# Predictions of a model fitted to DFT for materials that may not exist (not calculations)

tetragonal Sr10Tb5Y6Ni3B6 (P4/mbm, tetragonal); ML-r2SCAN (remark: 4f levels left out); predicted band gap: 0.00 eV
stack with a mixed oxide of cesium (50%) and neodymium (50%) between amorphous SiO2 and amorphous HfO2; ML-r2SCAN (remark: a learned potential made the glass; this method failed a lab check; the HfO2 is largely crystalline); threshold shift: -1.274 V
orthorhombic Co5NiPt2(010) (Amm2, orthorhombic); ML-r2SCAN; surface energy: 2.14 J/m²
a-Ti0.6B0.4O1.31N0.33 on 1L WS2; ML-r2SCAN with hybrid band edges (remark: a learned potential made the glass; this method failed a lab check); electron barrier: 0.31 eV
cubic TaRuSeNO2 (P213, cubic); ML-r2SCAN; hole mass: 1.93 m_e
tetragonal Li2FeF4 (I41/amd, tetragonal); ML-r2SCAN+U (remark: without LO-TO splitting); top optical phonon: 521 cm⁻¹
orthorhombic Y4PdCu3 (Pmm2, orthorhombic); ML-r2SCAN; shear modulus: 20.3 GPa
CsMgCoH6 (P312); ML-r2SCAN; hole mass: 33 m_e
monoclinic BaNb(PO4)2 (C2/m, monoclinic), Ba vacancy migration, ion charge: 2, path: the easiest; ML-r2SCAN on a learned potential's paths; migration barrier: 1.77 eV
AuZr on amorphous HfSiO4; ML-r2SCAN (remark: a learned potential made the glass; this method failed a lab check); effective work function: 3.99 eV
hexagonal GaAlSe3 (P63/m, hexagonal); ML-r2SCAN; mean electron mass: 0.37 electron masses
W host with Sn solute at T = 450 K; ML-r2SCAN; free energy of segregation to grain boundaries: -1.55 eV
IrAs3 (Im-3), C on As's site, in the growth that favours it most; ML-r2SCAN with HSE06 band edges (remark: further charges may be stable); formation energy with Fermi level in mid gap: 3.22 eV
monoclinic ZrTi2Nb (P21/m, monoclinic); ML-r2SCAN; energy of formation: 0.08 eV per atom
tetragonal NdY2Lu2Zn3Ni9(001) (P4/mmm, tetragonal); ML-r2SCAN; work function: 2.51 eV
orthorhombic KPb2Co2F11 (Imm2, orthorhombic); ML-r2SCAN+U; predicted band gap: 2.23 eV